compound & space group & system & functional & result \\
\hline
Ag₂La₅N₂(1 2 1) & Ima2 & - & ML-r²SCAN & r²SCAN ΔE_ads(F) -3.4 eV \\
InAuBa(2 0 1̄) & C2 & - & ML-r²SCAN & r2SCAN E_ad(CO) -0.8 eV \\
Nb₆Zr₃C₈(21̄1̄1) & P3̄1m & - & an ML model of the study of adsorption in HSE06+D4 (starting from r2SCAN's structures) & energy of adsorption of OH from the D4-corrected HSE06 hybrid functional -1.3 eV \\
TlPd₂CoH(0 1 0) & Pmmm & - & ML-RPBE & RPBE E_ad(OH) 0.6 eV \\
Rh₅Ni₄Al₂Zr₂(101̄4) & R3̄ & - & an ML model of the study of adsorption in HSE06+D4 (starting from r2SCAN's structures) & energy of adsorption of CH₃ from the D4-corrected HSE06 hybrid functional -0.1 eV \\
dicobalt carbide(1 0 1) & Pnnm & - & ML-r²SCAN & r²SCAN ΔE_ads(H) -0.4 eV \\
WS₃O₁₂(0 1 1) & P1̄ & - & an ML model of the study of adsorption in HSE06 (starting from r2SCAN's structures) & HSE06-calculated hydrogen adsorption energy ΔE_H -0.1 eV \\
MnTiSc₃P₅(1 1 1) & P4/nmm & - & an ML model of the study of adsorption in HSE06+D4 (starting from r2SCAN+rVV10's structures) & O adsorption energy (HSE06+D4) -1.0 eV \\
NiCaO₂(0 0 1) & I4₁/amd & - & an ML model of the study of adsorption in HSE06 (starting from r2SCAN+rVV10's structures) & CO adsorption energy (HSE06) -0.5 eV \\
Hf₃Ge(1 0 0) & I4̄ & - & ML-BEEF-vdW, on RPBE's structures & BEEF-vdW oxygen adsorption energy E_ads -3.5 eV \\
GaMo₅Nb₆(1 1 2) & Immm & - & ML-r²SCAN & r²SCAN ΔE_ads(H) -1.1 eV \\
Cu₃Ti₂Sb₄(112̄0) & P6₃/mmc & - & an ML model of the study of adsorption in HSE06 (starting from r2SCAN+rVV10's structures) & HSE06-calculated oxygen adsorption energy ΔE_O -1.2 eV \\
FeRuB2 & Pmc21 & (102) surface & ML-r²SCAN & r2SCAN E_ad(H₂O) -0.6 eV \\
AuOsGe₂(1 1 0) & Fm3̄m & - & ML-RPBE & ΔE_H (RPBE) -0.2 eV \\
Ni₈Hf₈C₁₂F₉(0001) & R3 & - & ML-RPBE & RPBE E_ad(CO) -0.3 eV \\
Bi₈Nb₉S₅(101̄0) & P6̄2m & - & ML-r²SCAN & r²SCAN ΔE_ads(H) -1.0 eV \\
Sm3ZrAlCo3As4 & I-4m2 & (103) surface & ML-RPBE & ΔE_H (RPBE) -0.8 eV \\
Sc₆Ba₁₁O₃(0 0 1) & I4/mcm & - & an ML model of the study of adsorption in HSE06 (starting from r2SCAN's structures) & HSE06-calculated sulfur adsorption energy ΔE_S -3.4 eV \\
Cs₃OBr(1 1 1) & Pm3̄m & - & ML-BEEF-vdW, on RPBE's structures & BEEF-vdW hydrogen adsorption energy E_ads -0.4 eV \\
Al₂Ni₈Mn(0 1 0) & C2/m & - & an ML model of the study of adsorption in HSE06+D4 (starting from r2SCAN's structures) & H adsorption energy (HSE06+D4) -0.9 eV \\
RhCr₂(1 1 2) & I4/mcm & - & an ML model of the study of adsorption in HSE06+D4 (starting from r2SCAN's structures) & H adsorption energy (HSE06+D4) -0.9 eV \\
TaTiC(2 1 0) & Pnma & - & ML-RPBE & RPBE E_ad(HCOO) -3.0 eV \\
Sc₂LiTe₃(0 0 1) & Immm & - & an ML model of the study of adsorption in HSE06+D4 (starting from r2SCAN's structures) & S adsorption energy (HSE06+D4) -1.1 eV \\
Ti₁₃Si₃(1 1 0) & Pm3̄m & - & ML-BEEF-vdW, on RPBE's structures & BEEF-vdW adsorption energy of CO -3.3 eV \\